ML-DFT (r2SCAN) gives CuHgGaTe3 in P2221, no. 17 (temperature: 300) an isotopically pure average lattice thermal conductivity at 300 K (r2SCAN, BTE) of 1.32 W m-1 K-1.

ML-r2SCAN+rVV10 gives MgGa2Te2S2 in R-3m, no. 166 (300 K) a κ_L (isotopically pure) of 7.7 W m-1 K-1.

ML-r2SCAN+U predicts that CdMg2F6 in P42/mnm, no. 136 (300 K) has a κ_L (isotopically pure) of 6.4 W m-1 K-1.

ML-DFT (r2SCAN) gives CaZnPtO4 in P4122, no. 91 (temperature: 300) an isotopically pure average lattice thermal conductivity at 300 K (r2SCAN, BTE) of 12.9 W m-1 K-1.

ML-r2SCAN+rVV10 predicts that ZnHgSn2P4 in I-4, no. 82 has an isotopically pure average lattice thermal conductivity at 300 K (r2SCAN, BTE) of 7.4 W m-1 K-1.

ML-DFT (r2SCAN) gives AuAsP2O8 in I-4m2, no. 119 (300 K) a κ_L (isotopically pure) of 2.82 W m-1 K-1.

ML-DFT (r2SCAN) predicts that Ba4AlSbO8 in Cmmm, no. 65 has an isotopically pure average lattice thermal conductivity at 300 K (r2SCAN, BTE) of 4.9 W m-1 K-1.

ML-DFT (r2SCAN) gives LiSbO3 (lithium antimonate) in R-3, no. 148 an isotopically pure average lattice thermal conductivity at 300 K (r2SCAN, BTE) of 8.0 W m-1 K-1.

ML-r2SCAN+U gives TiB2O4 in C2/c (at 300 K) a κ_L (isotopically pure) of 28.4 W m-1 K-1.

ML-DFT (r2SCAN) predicts that CuBTe2 in I-42d, no. 122 (300 K) has a κ_L (isotopically pure) of 11.6 W m-1 K-1.

ML-r2SCAN+rVV10 gives MgCd2Se3 in Imm2, no. 44 an isotopically pure average lattice thermal conductivity at 300 K (r2SCAN, BTE) of 5.3 W m-1 K-1.

ML-r2SCAN+rVV10 predicts that Ba3BPS7 in Pnma, no. 62 (300 K) has a κ_L (isotopically pure) of 0.71 W m-1 K-1.